Surrogate-model predictions

corundum Al$_2$O$_3$, interstitial Sb diffusion, q = +3 by ML-estimated r2SCAN → migration barrier 3.03 eV